Task: estimate the ML-r2SCAN with HSE06 band edges result for YGa on a N-terminated diamond (001) substrate (remark: this method failed a lab check).
Answer: electron barrier 3.43 eV

Task: estimate the ML-r2SCAN with HSE06 band edges result for PdGa on β-Ga2O3(010) (remark: this method failed a lab check).
Answer: electron barrier 0.91 eV

Task: estimate the ML-r2SCAN with HSE06 band edges result for Be on a 4H-SiC (000-1) substrate (remark: this method failed a lab check).
Answer: electron barrier 2.05 eV

Q: What does ML-r2SCAN with HSE06 band edges give for Hf2Si on an InAlAs2 (110) substrate (remark: this method failed a lab check)?
A: The electron barrier is 0.42 eV.

Q: What does ML-r2SCAN with HSE06 band edges give for TiCu on a β-Ga2O3 (-201) substrate (remark: this method failed a lab check)?
A: The electron barrier is -0.29 eV.

Task: estimate the ML-r2SCAN with HSE06 band edges result for Ti3Au on a β-Ga2O3 (100) substrate (remark: this method failed a lab check).
Answer: electron barrier 0.04 eV

Task: estimate the ML-r2SCAN with HSE06 band edges result for Nb3Au on InP(110) (remark: this method failed a lab check).
Answer: electron barrier 0.34 eV

Q: What does ML-r2SCAN with HSE06 band edges give for NiP on a ZnO (0001) substrate (remark: this method failed a lab check)?
A: The electron barrier is -0.08 eV.

Task: estimate the ML-r2SCAN with HSE06 band edges result for Nb3Pb on an AlN (10-10) substrate (remark: this method failed a lab check).
Answer: electron barrier 2.65 eV

Q: What does ML-r2SCAN with HSE06 band edges give for PdCu3 on a N-terminated diamond (111) substrate (remark: this method failed a lab check)?
A: The electron barrier is 0.82 eV.

Q: What does ML-r2SCAN with HSE06 band edges give for ReSi on a diamond (111) substrate (remark: this method failed a lab check)?
A: The electron barrier is 4.55 eV.

Task: estimate the ML-r2SCAN with HSE06 band edges result for Ni on BP(110) (remark: this method failed a lab check).
Answer: electron barrier 1.34 eV

Q: What does ML-r2SCAN with HSE06 band edges give for TaNi2 on a 3C-SiC (110) substrate (remark: this method failed a lab check)?
A: The electron barrier is 0.66 eV.

Q: What does ML-r2SCAN with HSE06 band edges give for Ta on β-Ga2O3(001) (remark: this method failed a lab check)?
A: The electron barrier is 0.01 eV.

Q: What does ML-r2SCAN with HSE06 band edges give for Er2Pt on a GaAs (110) substrate (remark: this method failed a lab check; 4f levels left out)?
A: The electron barrier is 0.46 eV.

Task: estimate the ML-r2SCAN with HSE06 band edges result for Cu2Sb on a ZnO (10-10) substrate (remark: this method failed a lab check).
Answer: electron barrier 0.08 eV

Task: estimate the ML-r2SCAN with HSE06 band edges result for VPd3 on an α-Ga2O3 (11-20) substrate (remark: this method failed a lab check).
Answer: electron barrier 0.81 eV

Task: estimate the ML-r2SCAN with HSE06 band edges result for Y3Ge5 on a H-terminated diamond (111) substrate (remark: this method failed a lab check).
Answer: electron barrier 4.14 eV

Q: What does ML-r2SCAN with HSE06 band edges give for MgPd on 6H-SiC(000-1) (remark: this method failed a lab check)?
A: The electron barrier is 1.44 eV.

Task: estimate the ML-r2SCAN with HSE06 band edges result for NiSi on β-Ga2O3(010) (remark: this method failed a lab check).
Answer: electron barrier 0.47 eV

Task: estimate the ML-r2SCAN with HSE06 band edges result for ZrGa2 on an AlP (110) substrate (remark: this method failed a lab check).
Answer: electron barrier 0.57 eV

Q: What does ML-r2SCAN with HSE06 band edges give for FeB4 on a Si (110) substrate (remark: this method failed a lab check)?
A: The electron barrier is 0.47 eV.

Task: estimate the ML-r2SCAN with HSE06 band edges result for RhGa on a Si (110) substrate (remark: this method failed a lab check).
Answer: electron barrier 0.62 eV

Q: What does ML-r2SCAN with HSE06 band edges give for ScNi2Ga on a ZnO (0001) substrate (remark: this method failed a lab check)?
A: The electron barrier is -0.81 eV.

Q: What does ML-r2SCAN with HSE06 band edges give for HfSi2 on an O-terminated diamond (001) substrate (remark: this method failed a lab check)?
A: The electron barrier is 2.96 eV.

Q: What does ML-r2SCAN with HSE06 band edges give for AuCu3 on a Si (110) substrate (remark: this method failed a lab check)?
A: The electron barrier is 0.60 eV.

Q: What does ML-r2SCAN with HSE06 band edges give for CaPb3 on diamond(110) (remark: this method failed a lab check)?
A: The electron barrier is 4.00 eV.

Q: What does ML-r2SCAN with HSE06 band edges give for V3Pd on a Si (110) substrate (remark: this method failed a lab check)?
A: The electron barrier is 0.47 eV.

Q: What does ML-r2SCAN with HSE06 band edges give for YRh5 on a Si (001) substrate, with interfacial Li (remark: this method failed a lab check)?
A: The electron barrier is 0.52 eV.

Q: What does ML-r2SCAN with HSE06 band edges give for Tm on a GaN (0001) substrate (remark: this method failed a lab check; 4f levels left out)?
A: The electron barrier is 1.18 eV.

Task: estimate the ML-r2SCAN with HSE06 band edges result for La5Si3 on a β-Ga2O3 (001) substrate (remark: this method failed a lab check).
Answer: electron barrier -0.09 eV

Q: What does ML-r2SCAN with HSE06 band edges give for ZrN on a c-BN (110) substrate (remark: this method failed a lab check)?
A: The electron barrier is 2.78 eV.